Estimates only: a machine-learned model predicted what each named method would give, and no value below is a calculation or measurement. Some random noise has been added.

The ML-r2SCAN+rVV10 number for the film-substrate work of separation (including relaxation, with the impurity remaining on the surface where it is more stable) of Tl(0001) on α-cristobalite-type SiO2(001) with 6.7e14 atoms/cm² of B where the two meet (remark: this method failed a lab check: a work of adhesion's change between two substrates) is 0.6 J/m².
ML-r2SCAN+rVV10 work of separation (relaxed separated slabs minus the joined interface, per unit area, with the impurity on its preferred side) for W-ended CuAl2-type W2B(001) coated with Pd(001), with O at 13.0 atoms per nm² at the boundary (remark: this method has passed no lab check, and failed one on pairs that react): 1.1 J/m².
System: Ni(111) on ZrO2(101) (tetragonal zirconia structure) with 1.1e15 atoms/cm² of P where the two meet (remark: this method failed a lab check: a work of adhesion's change between two substrates); functional: ML-r2SCAN+rVV10; work of adhesion (energy per area to part the interface into relaxed surfaces, leaving the impurity where the energy is lower): 0.7 J/m2.
Applied to Cr(110) on B-ended ScB2(11-21) (aluminium diboride structure) with 0.43 ML of O where the two meet (remark: this method has passed no lab check, and failed one on pairs that react), ML-r2SCAN+rVV10 gives the separation energy per unit area (after relaxation, impurity kept on the side that minimizes the energy) as 2.6 J/m².
With the ML-r2SCAN functional, the film-substrate work of separation (including relaxation, with the impurity remaining on the surface where it is more stable) for Os(0001) on ZnO(10-10) (wurtzite structure) with 6.0e14 S atoms per square centimetre where the two meet (remark: not checked against measurements) works out to 0.1 J/m2.
